Properties predicted by machine learning for real and hypothetical materials.

crystal	symmetry	system	method	remark	result
Th2COSe	P3m1	(10-13) surface, from the bulk band edges	ML-r²SCAN	-	ionization potential 4.25 eV
anti-ThCr2Si2-type La2BiO2	-	V_Bi^{×}, Bi-rich	ML-r²SCAN	-	E_form 1.06 eV
Mg2AlBO4F2	Pnma	(001) surface, from the bulk band edges	ML-r²SCAN	-	ionization potential 7.80 eV
Cd (0001) deposited on HfGeO4 (112) (scheelite structure)	-	-	ML-r2SCAN+rVV10	this method failed a lab check	W_sep 1.16 J/m^2
Rb2PdH4	P42/mnm	(100) surface, from the bulk band edges	ML-HSE	-	ionization potential 5.41 eV
Mo3B2 (201) (P4/mbm) covered by Ag (100) (Fm-3m), lattice match 2	-	-	ML-r2SCAN+rVV10	this method failed a lab check	W_sep 2.65 J/m^2
R3m BaTiO3(11-20) on I41/a BaMoO4(001), fit 2	-	-	ML-r2SCAN+rVV10	this method failed a lab check	W_sep 1.06 J/m^2
a-ZrO2/largely disordered Al3Lu interface	-	-	ML-r²SCAN	a learned potential made the glass; this method failed a lab check	effective work function 3.62 eV
Li2InBSe4	Pc	-	an ML model of a calculation of effective masses (r2SCAN on HSE06's structure, without spin-orbit coupling)	-	avg. mh* 0.96 mₑ
amorphous gallium-arsenic-tellurium (15 at.% Ga, 7 at.% As and 78 at.% Te)	-	-	ML-r2SCAN+D3	a learned potential made the glass	predicted gap without tail states 0.91 eV
La2Mo2O9 (LAMOX)	P1	-	an ML model of an optimally tuned hybrid with spin-orbit coupling	-	predicted electronic band gap 4.78 eV
RbGdZnTe3	Cmcm	-	ML-r2SCAN+rVV10	-	effective mass (holes) 0.50 mₑ
K2MgV4O12	P4/nbm	-	ML-r²SCAN	-	static dielectric constant 7.3
TcMoO	I41/amd	-	ML-r²SCAN	-	intrinsic resistivity at 300 K 33.0 uOhm cm
TaMnZn2	P4/mmm	-	ML-r²SCAN	-	plasma frequency 4.02 eV
Bi3GaTe6	R3m	300 K	ML-r2SCAN+rVV10	-	phonon thermal conductivity of the isotopically pure crystal 0.78 W/mK
P63mc InN(11-20) on F-43m SiC(100), fit 2	-	-	ML-r2SCAN+rVV10 with HSE06 band edges	-	valence band offset of InN with respect to SiC -0.05 eV
ZnPdTeO6	Cmmm	-	ML-r2SCAN+U	-	predicted electronic band gap 1.02 eV
1L ZrNCl in contact with Os (10-10)	-	-	ML-r2SCAN+rVV10	-	unrelaxed W_sep 0.46 J/m^2
ScAuAl	P-62m	V_Al^{×}, Al-rich	ML-r²SCAN	-	E_form 2.07 eV
Mo3Te4 (10-11) (R-3) on ScN (100) (Fm-3m)	-	-	ML-r2SCAN+rVV10 with HSE06 band edges	this method failed a lab check	barrier height ΦBn 0.49 eV
Hg2ZnSe3	Cmc21	Ni_Zn	ML-r2SCAN with HSE06 band edges	further charges may be stable	charge-state transition level (0/1+) referenced to the VBM 0.22 eV
(O2)RhF5	Immm	-	ML-HSE	-	predicted electronic band gap 0.46 eV
Ba3Ca2MgTa3N9	Cmcm	(001) surface	ML-r²SCAN	-	surface energy σ 1.01 J/m^2